A fitted model's guesses (not simulated directly).

crystal & symmetry & functional & interband contribution to ε_2 at 1.25 eV \\
\hline
Co4 Cu6 Ge6 Ho7 Pt1 & P4/m & ML-r²SCAN & 25.3 \\
La1 Ni1 Zn1 Zr1 & Pmmm & ML-r²SCAN & 27.5 \\
Al2 Au1 In1 Pt2 Zr3 & Amm2 & ML-r²SCAN & 31.9 \\
B2 Ir5 Mg2 Zn1 & P4/mbm & ML-r²SCAN & 15.7 \\
Sr2YGa3As4Rh3 & P1 & ML-r²SCAN & 19.9 \\
Al2 In3 Sr2 & C2/m & ML-r²SCAN & 30.2 \\
As4 Mg3 Ru7 & C2/m & ML-r²SCAN & 30.1 \\
La1 O2 Zn1 & Fmmm & ML-r²SCAN & 3.76 \\
B2 Nb2 Pd7 Pt8 & P2/c & ML-r²SCAN & 42.4 \\
Tb1 Zn2 & Imma & ML-r²SCAN & 28.0 \\
Ba2Co2Zn3 & C2/m & ML-r²SCAN & 25.0 \\
Ca2 Pa1 Y3 & P4/mmm & ML-r²SCAN & 27.5 \\